We used a machine-learned model to estimate what the named method would give for every value below; these are not calculations or measurements. Some random noise has been added.

Going by surrogate r2SCAN+rVV10, the work of separation (relaxed, with the impurity staying on whichever surface gives the lower energy) for In(101) bonded to VSi-terminated V₃Si(001) (A15 type) with F at a coverage of 0.83 ML in between (remark: this method has passed no lab check, and failed one on pairs that react) should be about 0.9 J/m².
For HfO₂(111) (baddeleyite structure) coated with Mo(110), with N at 10.3 atoms per nm² at the boundary (remark: this method failed a lab check: a work of adhesion's change between two substrates), the relaxed interfacial work of separation at the surrogate r2SCAN+rVV10 level of theory is 0.54 J/m².
Property: segregation energy per dopant atom; system: an interface between In and Ge(110) containing an extra Co atom between lattice sites (remark: an idealized interface); surrogate r2SCAN value: -2.60 eV.
Method: surrogate HSE06; property: binding energy (positive if they attract) (between neutral defects); structure: a missing arsenic atom adjacent to scandium in an interstitial position in CuAu-I ordered In₀.₅Ga₀.₅As (P4̄m2, #115, atomically ordered alloy); value: 1.0 eV.
Going by surrogate r2SCAN+rVV10, the relaxed work of separation (cost per unit area of detaching the film, with the impurity on the more favourable face) for the Cu(001)/B-terminated TaB₂(0001) (aluminium diboride type) interface after the addition of S at an areal density of 7.6 nm^-2 (remark: this method has passed no lab check, and failed one on pairs that react) should be 0.63 J/m².
Density functional theory with surrogate r2SCAN puts the dopant segregation energy for the LaRh₃/Si(111) heterointerface hosting In occupying one Si site (remark: an idealized interface) at -1.70 eV.
The relaxed separation work obtained with surrogate r2SCAN for the Pt(111)/YF₃(010) (β-YF3 type) boundary decorated with an amount of S equivalent to 1/4 ML (remark: not checked against measurements) is about 0.0 J/m².
Modelling the Pd(001)/HfO₂(210) (polar orthorhombic hafnia structure) boundary decorated with O at a dose of 1.1e15 cm^-2 (remark: this method failed a lab check: a work of adhesion's change between two substrates) with surrogate r2SCAN+rVV10, one finds that the work of separation after relaxation is about 0.9 J/m².
Surrogate HSE06 predicts the attachment energy (one extra neutral interstitial joining a neutral cluster, positive if bound) for the defect in diamond cubic Si (Fd-3m) made by adding an extra Ru atom between lattice sites to a vacancy with four S on neighbouring lattice sites to be 1.1 eV.
The surrogate r2SCAN value of the film-substrate work of separation (including relaxation, with the impurity remaining on the surface where it is more stable) for the Na(110)/Sn-terminated Zr₂SnC(0001) (211 MAX type) junction incorporating 5.6e14 atoms/cm² of O (remark: not checked against measurements) is 0.8 J/m².
